VCrIr₂O₆ in P2₁, Ir/V site exchange, charge: 0 / ML-r2SCAN+U / total energy change on exchanging the positions of two nearby atoms: 0.59 eV
glassy Ge₅₄In₁₅S₃₁ / ML-r2SCAN+rVV10 (remark: a learned potential made the glass) / modulus of elasticity: 59 GPa
Ca₂PtO₄ in Pbam, Ca/Pt site exchange, charge: 0 / ML-r2SCAN / total energy change on exchanging the positions of two nearby atoms: 2.76 eV
Zn₃(ScO₃)₂ in Pnnm, neutral O monovacancy, O-rich growth conditions / ML-r2SCAN / defect formation energy: 4.76 eV
PtZn on top of GaAs(110) / ML-r2SCAN / interface energy: 0.89 J m-2
monolayer phosphorene on Ca2N / ML-r2SCAN+rVV10 / unrelaxed work of adhesion: 1.83 J m-2
Y₂Tc₃Si in P6₃/mmc / ML-r2SCAN+rVV10 / ΔH_f: -0.45 eV atom⁻¹
Sc4TiAl5CuAg in P4/mmm, (104) surface / ML-r2SCAN / specific surface energy: 1.45 J m-2
PbI₂(0001) (P6₃mc)/Te(101̄0) (P3₁21) heterojunction / ML-r2SCAN+rVV10 with HSE06 band edges / VBO (PbI₂ relative to Te): -1.88 eV
glassy Ca₀.₆₄Hf₀.₃₆OxNy (N/(N+O) = 0.34) / ML-r2SCAN+rVV10 (remark: a learned potential made the glass) / modulus of elasticity: 89 GPa
1L-WS₂ in contact with TaC(100) / ML-r2SCAN+rVV10 / unrelaxed work of adhesion: 0.65 J m-2
amorphous SiO2/HfO2 with an oxide layer of 75% Po and 25% Nb / ML-r2SCAN (remark: a learned potential made the glass; this method failed a lab check; the HfO2 is largely crystalline) / V_t shift: -0.855 V
Sr₂YNi₂AlO₇(211) surface in Ima2 / ML-r2SCAN+U / specific surface energy: 1.29 J m-2
amorphous SiO2/HfO2 with an oxide layer of 75% Pm and 25% Lu / ML-r2SCAN (remark: a learned potential made the glass; this method failed a lab check; the HfO2 is largely crystalline) / V_t shift: -0.476 V
Li3Ni4As2O12 in Imma / ML-r2SCAN+U / hole effective mass m_p*: 2.59 m0
film of amorphous Al₀.₅Y₀.₅O₁.₂₉N₀.₁₄ on Si / ML-r2SCAN with hybrid band edges (remark: a learned potential made the glass; this method failed a lab check) / conduction band offset (Al₀.₅Y₀.₅O₁.₂₉N₀.₁₄ relative to Si): 1.63 eV
Ga4SiSb2Te in I-42m / ML-r2SCAN and r2SCAN+rVV10 / high-frequency dielectric constant: 13.6
Y₃Ni₂Si₂Cl in P6₃/mmc / ML-r2SCAN / bulk modulus B: 81 GPa
W3Cd on amorphous ZrO2 / ML-r2SCAN (remark: a learned potential made the glass) / unrelaxed W_sep: 1.36 J m-2
amorphous Zr50N38Nb12 / ML-r2SCAN (remark: a learned potential made the glass; the modulus is about 15% above a fully relaxed glass's) / modulus of elasticity: 173 GPa
LaPd₃(110) (Pm3̄m)/Bi₂MoO₆(110) (Pca2₁) / ML-r2SCAN+rVV10 with HSE06 band edges (remark: this method failed a lab check) / n-type barrier height: 0.09 eV
BiV₂S₄ in R3̄m / ML-optB88-vdW / ΔH_f: -0.85 eV atom⁻¹
Ca13Sc3Zn6Pt2 in Pmmn, (012) surface / ML-r2SCAN / work function φ: 2.85 eV
C2/c BiVO4(11-1) on P63/mmc WSe2(0001) / ML-r2SCAN+rVV10 (remark: this method failed a lab check) / work of separation per unit area: 0.32 J m-2
rubidium magnesium fluoride (RbMgF₃) in P6₃/mmc, Li substituting for Mg / ML-r2SCAN with HSE06 band edges (remark: further charges may be stable) / acceptor level (-1/0) above E_v: 2.96 eV
Ba₃RuGe₃ in C2/m / ML-r2SCAN / plasma frequency: 1.85 eV
Y₄MgS₇ in C2/m / ML-r2SCAN+rVV10 / ΔH_f: -2.27 eV atom⁻¹
KGa₁₈Te₂₁ in P6̄2m / ML-r2SCAN+rVV10 / ΔH_f: -0.42 eV atom⁻¹
Zr₃Au on top of BP(001) / ML-r2SCAN with HSE06 band edges (remark: this method failed a lab check) / n-type barrier height: 0.83 eV
amorphous Si76Al14Nb10 oxide / ML-r2SCAN (remark: a learned potential made the glass) / DC dielectric constant: 4.76
Pb5Zr4TiO15 in Cm, V on Pb's site, in the growth that favours it most / ML-r2SCAN with HSE06 band edges (remark: further charges may be stable) / ΔH_f (E_F = E_VBM + E_g/2): 1.04 eV
C₁₂H₂F₈N₂S₄ in P2₁/c / ML-r2SCAN+rVV10 / CBM effective mass: 4.3 m0